Task: estimate the ML-r²SCAN result for triclinic Co1 Rh1 Ru1 Ta1 in No. 1.
Answer: incompressibility 256 GPa

Task: estimate the ML-r²SCAN result for hexagonal Nd1 O4 P1 in No. 182 (remark: 4f levels left out).
Answer: estimated electronic band gap 5.9 eV

Task: estimate the ML-r²SCAN result for hexagonal In1 Rh5 Ti2 in No. 194.
Answer: formation energy from the elements -0.7 eV/atom

Q: What does ML-HSE06 with spin–orbit coupling give for the AlAs0.8125P0.1875–GaP heterointerface on a (001) InP substrate (remark: this method failed a lab check)?
A: The valence band discontinuity ΔEv (positive if higher in AlAs0.8125P0.1875) is -0.4 eV.

Q: What does ML-r²SCAN give for N solute in Au at 600 K?
A: The grain-boundary segregation free energy ΔG_seg is -0.3 eV.

Task: estimate the ML model of a dielectric-dependent hybrid with spin–orbit coupling result for the β-AlIn0.5Ga0.5O3–β-Al0.5In0.25Ga1.25O3 heterointerface on a (010) β-AlGaO3 substrate (remark: this method failed a lab check).
Answer: valence band discontinuity ΔEv (positive if higher in β-AlIn0.5Ga0.5O3) -0.1 eV

Task: estimate the ML-r²SCAN result for MgCdZn2O4 in Pm.
Answer: estimated electronic band gap 1.2 eV

Task: estimate the ML-r²SCAN with HSE06 band edges result for Sc_{Ca} in rhombohedral B2 Ca1 O6 Si1 in No. 148 (remark: further charges may be stable).
Answer: (1+/0) donor level above the valence band 6.2 eV

Q: What does ML-r²SCAN give for hexagonal Ir3 N4 Tc1 in No. 187?
A: The ρ(300 K) is 12 μΩ·cm.

Task: estimate the ML-r²SCAN and r²SCAN+rVV10 result for rhombohedral Pt1 S2 in No. 166.
Answer: εs 12

Task: estimate the ML-r²SCAN result for tetragonal Co3 Ga4 La2 Pd1 in No. 115.
Answer: intraband plasma frequency 2.2 eV

Task: estimate the ML-r²SCAN result for triclinic La2 Mo2 O5 Se2 in No. 1 (at 300 K).
Answer: isotopically pure lattice thermal conductivity 4 W m-1 K-1

Task: estimate the ML-r²SCAN result for AgAu2Sn2 in Immm.
Answer: formation energy from the elements 0.0 eV/atom

Task: estimate the ML-r²SCAN result for the 4H-SiC(0001)/TaPt3 interface.
Answer: areal energy density of the interface 1.3 J m⁻²

Task: estimate the ML-r²SCAN with HSE06's shift result for a-Hf0.46Zr0.37Al0.17O1.489N0.284 (remark: a learned potential made the glass; this method failed a lab check).
Answer: estimated Tauc gap energy ET 4.0 eV

Q: What does ML-r²SCAN+rVV10 give for amorphous 81.7ZrO2·18.3Al2O3 (remark: a learned potential made the glass)?
A: The density is 4.9 g/cm^3.